Learned estimates of DFT results (not simulated directly):

A N-on-O substitution (N$_{O}$) in rhombohedral CuDyO$_2$ (R$\bar{3}$m) was studied in an ML model of the study of a defect (r2SCAN, against HSE06's band edges, with one trapped carrier's self-interaction removed) (remark: further charges may be stable), where its defect formation energy at mid-gap under the most favorable growth conditions equals 3.7 eV.
Within ML-r2SCAN+rVV10, Cr(110) bonded to AlN(10$\bar{1}$0) (remark: this method failed a lab check) is found to have an ideal work of separation (W$_{sep}$) of 2.8 J/m2.
Within ML-r2SCAN+rVV10, amorphous Al$_2$O$_3$–Nb$_2$O$_5$ (63 mol% Al$_2$O$_3$, 37 mol% Nb$_2$O$_5$) (remark: a learned potential made the glass) is found to have a Young's modulus of 121 GPa.
tetragonal Nb$_5$OTi$_6$ (P4/mmm) was studied in ML-r²SCAN, where its formation energy per atom equals -0.4 eV atom⁻¹.
Zr26MoO54 (Fm-3m) (at 300 K) was studied in ML-r²SCAN, where its isotopically pure κ$_{ph}$ equals 5 W/m·K.
Within ML-r2SCAN+rVV10 with HSE06 band edges, trigonal ZrS$_2$(0001) with a bcc Nb(110) overlayer (remark: this method failed a lab check) is found to have an electron Schottky barrier of 0.2 eV.
Within ML-HSE06+SOC, the InP$_{1-x}$Sb$_x$ (x = 0.5)–In$_{0.5625}$Al$_{0.4375}$As$_{0.875}$P$_{0.125}$ heterointerface (substrate: InAs(001)) (remark: this method failed a lab check) is found to have a CBO (In$_{0.5625}$Al$_{0.4375}$As$_{0.875}$P$_{0.125}$ − InP$_{0.5}$Sb$_{0.5}$) of 0.1 eV.
Within ML-r2SCAN+rVV10 with HSE06 band edges, CuPd(110) on MgSiN2(100) (β-NaFeO2 structure) is found to have an electron Schottky barrier of 3.5 eV.
amorphous Mg$_{0.46}$La$_{0.38}$Al$_{0.16}$O$_{0.58}$N$_{0.46}$ was studied in ML-r²SCAN (remark: a learned potential made the glass), where its low-frequency dielectric constant equals 20.
Within ML-GGA-PBEsol, monoclinic AgIn$_2$KPt$_3$SrTl$_2$(001) (Pm) is found to have an E$_{surf}$ of 0.5 J/m2.
Within ML-HSE06+SOC, the GaAs$_{1-x}$Sb$_x$ (x = 0.25)–CdS$_{1-x}$Se$_x$ (x = 0.5) heterointerface (substrate: InP(110)) (remark: this method failed a lab check) is found to have a CBO (CdS$_{0.5}$Se$_{0.5}$ − GaAs$_{0.75}$Sb$_{0.25}$) of -0.2 eV.
cubic La$_2$Hf$_2$O$_7$(110) with a cubic CsAu(110) overlayer was studied in ML-r2SCAN+rVV10 with HSE06 band edges, where its VBO (CsAu − La$_2$Hf$_2$O$_7$) equals 2.7 eV.
Within ML-r2SCAN+U+rVV10, tetragonal O$_5$TaV(001) (P4/n) is found to have an ionization potential of 9.0 eV.
monolayer SnS on TiTe2 was studied in ML-r2SCAN+rVV10 with HSE06 band edges (remark: this method failed a lab check), where its electron Schottky barrier equals 1.7 eV.
Within ML-r2SCAN+rVV10, tetragonal FePbSb$_2$ (P4$_1$) is found to have a formation energy per atom of 0.1 eV atom⁻¹.
R-3m KLuS2(0001) on P42/mnm SnO2(110), fit 4 was studied in ML-r2SCAN+rVV10 with HSE06 band edges, where its VBO (KLuS$_2$ − SnO$_2$) equals 3.1 eV.
LiNd2FeO6 (P-1) was studied in ML-r2SCAN+U, where its bulk modulus B$_0$ equals 136 GPa.
monoclinic Mg$_2$PbSe$_6$ (P2/c) was studied in ML-r2SCAN and r2SCAN+rVV10, where its low-frequency dielectric constant equals 17.
the InP–ZnS$_{1-x}$Te$_x$ (x = 0.75) heterointerface (substrate: InP(001)) was studied in ML-HSE06+SOC (remark: this method failed a lab check), where its VBO (InP − ZnS$_{0.25}$Te$_{0.75}$) equals -0.3 eV.
Within ML-r2SCAN+rVV10, a PtTe contact to 1L-MoTe$_2$ is found to have an unrelaxed work of separation W$_{sep}$ of 0.3 J/m2.
trigonal Mg$_3$MnTe$_4$ (P$\bar{3}$m1) was studied in ML-r2SCAN+rVV10, where its effective mass (holes) equals 0.7 m0.
Within ML-r2SCAN with HSE06 band edges, a native Ca interstitial (Ca$_{i}$) in cubic Ca$_2$O$_8$Ti$_3$ (P4$_3$32) (growth conditions most conducive to defect formation) (remark: further charges may be stable) is found to have a defect formation energy at mid-gap of -2.0 eV.
monoclinic Na$_2$SbScTe$_4$ (Cm) was studied in ML-r²SCAN (remark: without LO-TO splitting), where its highest Γ-point phonon frequency equals 218 1/cm.
Within ML-r²SCAN, MgCr2SnSe6 (R3) is found to have an average electron effective mass of 0.7 m0.